{"compound": "Tl2PdLu8", "space_group": "C2/m", "method": "ML-r2SCAN", "rms electron group velocity at E_F [×10⁵ m/s]": 2.3}
{"compound": "PbY4Se2S", "space_group": "P2/m", "method": "ML-r2SCAN", "dip reflectance [%]": 30}
{"compound": "ThMgLi2F8", "space_group": "I-4m2", "method": "ML-r2SCAN", "DOS effective mass m*_DOS (holes) [m_e]": 9}
{"compound": "SnGa4SiTe2", "space_group": "P2/m", "method": "ML-r2SCAN+rVV10", "ε″ (interband, 1 eV)": 6}
{"compound": "LiTc3", "space_group": "I-4", "method": "ML-r2SCAN", "T_lum (film thickness 10 nm) [%]": 10}
{"compound": "PdSiN2", "space_group": "Pna21", "method": "ML-r2SCAN and HSE06", "highest piezoelectric harvester figure of merit [GPa]": 3.8}
{"compound": "Ta3Au5", "space_group": "Cmmm", "method": "ML-r2SCAN", "max. plasma freq. [eV]": 5.3}
{"compound": "GaAu2ZrGe", "space_group": "P4/nmm", "method": "ML-r2SCAN", "ε″ (interband, 2 eV)": 24}
{"compound": "NbHo3C", "space_group": "Pm-3m", "method": "ML-r2SCAN", "cell volume per atom [A^3/atom]": 23}
{"compound": "Ru2Mo3InBa5O20", "space_group": "Im-3m", "method": "ML-r2SCAN", "ε″ (interband, 1.25 eV)": 1.4}
{"compound": "Bi2Y2BaS", "space_group": "I-42m", "method": "ML-r2SCAN+rVV10", "wavelength at the reflectance minimum [nm]": 532}
{"compound": "Rh4Cu63Zn4VBa2", "space_group": "R3m", "method": "ML-r2SCAN", "rms electron group velocity at E_F [×10⁵ m/s]": 4.3}